Estimated by a model fitted to DFT

formula, symmetry, case, theory, remark, result
cubic Sc₂O₃, -, pair made of a Zr-for-Sc substitution and interstitial vanadium, ML-predicted DFT-HSE06, shallow levels aren't counted, transition level above valence band (+2/+1) 4.24 eV
cubic gallium arsenide, -, pair made of an interstitial vanadium atom and an interstitial Cu atom, ML-estimated HSE06, shallow levels aren't counted, transition level above valence band (+3/+2) 0.06 eV
4H-SiC, -, Al_Si-F_i pair, estimated HSE06, shallow levels aren't counted, ε(0/-2) referenced to the valence band edge 1.59 eV
"crystalline InGaZnO4, with Ga and Zn ordered in rows", -, W atom occupying a Ga site beside Ti in place of one Zn atom, ML-predicted HSE06, shallow levels aren't counted, "+3/+2 level, VBM-referenced 2.86 eV"
wurtzite ZnO, -, C_O-Cl_O pair, ML-estimated HSE06, shallow levels aren't counted, position of the +1/0 level above the VBM 1.62 eV
"hafnon, HfSiO4", -, Lu in place of one Si atom next to a Nb_Hf substitution, surrogate HSE06, shallow levels aren't counted, +1/0 thermodynamic level (from VBM) 0.77 eV
HfZrO4, Pc, "complex of Li at a Zr site and Y in place of one Zr atom, an ordered alloy", ML-HSE06, shallow levels aren't counted, transition level above valence band (+1/0) 0.55 eV
wurtzite AlN, -, K replacing an Al atom next to P in place of one N atom, ML-estimated HSE06, shallow levels aren't counted, "0/-1 level, VBM-referenced 2.52 eV"
quartz (SiO2), P3221, S_O-Sr_Si complex, ML-predicted HSE06, shallow levels aren't counted, thermodynamic charge transition level (+1/0) from the valence band 2.66 eV
hexagonal La2O3, P-3m1, first-neighbour pair formed by the As_O substitutional defect and the La vacancy, ML-HSE06, shallow levels aren't counted, position of the -2/-3 level above the VBM 3.29 eV
HfO2, Pca21, Si on Hf's site next to interstitial N, ML-predicted HSE06, shallow levels aren't counted, transition level above valence band (+2/+1) 2.23 eV
diamond cubic Si, Fd-3m, Cu_i defect and one Cu atom in an interstitial position on neighbouring sites, surrogate HSE06, shallow levels aren't counted, transition level above valence band (+2/+1) 0.55 eV
β-Ga2O3, -, B on the Ga site paired with S on the O site, estimated HSE06, shallow levels aren't counted, ε(+2/0) − E_V 1.75 eV
diamond, -, complex of a single Na interstitial and Sn at a site normally held by C at nearest-neighbour separation, surrogate HSE06, shallow levels aren't counted, transition level above valence band (+1/-1) 5.09 eV
bulk 2H-WS2, -, vacancy on the S site beside Mg substituting for W, estimated HSE06, shallow levels aren't counted, ε(0/-1) − E_V 0.67 eV
rutile TiO2, -, Mg substituting for Ti in the first coordination shell of the F-on-O substitution, surrogate HSE06, shallow levels aren't counted, E(+1/-1) − E_VBM 0.46 eV